amorphous Ta42Bi34Hf16Al8 oxide by ML-r²SCAN (remark: a learned potential made the glass) -> static dielectric constant 21.5
amorphous Ba56Si29N15 oxide by ML-r²SCAN (remark: a learned potential made the glass) -> static dielectric constant 12.5
amorphous Si₀.₉₂Ca₀.₀₈O₀.₄₉₁N₀.₉₅₃ by ML-r²SCAN (remark: a learned potential made the glass) -> static dielectric constant 7.9
amorphous (In₂O₃)₀.₆₁₃(WO₃)₀.₂₁(SnO₂)₀.₁₇₇ by ML-r²SCAN (remark: a learned potential made the glass) -> static dielectric constant 16.9
amorphous Ge₁₅As₁₀Te₆₄Se₁₁ by ML-r²SCAN (remark: a learned potential made the glass) -> static dielectric constant 24.2
amorphous (TeO₂)₀.₆₇(PbO)₀.₂₄(SnO₂)₀.₀₉ by ML-r²SCAN (remark: a learned potential made the glass) -> static dielectric constant 21.2
amorphous (Ta₂O₅)₀.₂₂₇(ZnO)₀.₄₁₇(HfO₂)₀.₃₀₇(GeO₂)₀.₀₄₉ by ML-r²SCAN (remark: a learned potential made the glass) -> static dielectric constant 17.3
amorphous Al₀.₄₉Si₀.₃₁B₀.₂O₀.₆₆₂N₀.₆₆₂ by ML-r²SCAN (remark: a learned potential made the glass) -> static dielectric constant 7.9